Surrogate-model predictions for real and hypothetical materials (not calculations).

ML-r2SCAN gives C in W at 400 K a free energy of segregation to grain boundaries of -2.82 eV.
ML-r2SCAN gives In-doped Cu at 850 K a free energy of segregation to grain boundaries of -0.54 eV.
ML-r2SCAN predicts that Hg-doped Ni at 600 K has a free energy of segregation to grain boundaries of -0.80 eV.
ML-r2SCAN predicts that Se-doped Co at 700 K has a free energy of segregation to grain boundaries of -0.77 eV.
ML-r2SCAN gives Tc-doped hcp-Co at 450 K a free energy of segregation to grain boundaries of -0.22 eV.
ML-r2SCAN predicts that Zn-doped Al at 650 K has a free energy of segregation to grain boundaries of -0.16 eV.
ML-r2SCAN predicts that C-doped Ni at 850 K has a free energy of segregation to grain boundaries of -0.79 eV.
ML-r2SCAN predicts that C-doped Al at 650 K has a free energy of segregation to grain boundaries of -0.47 eV.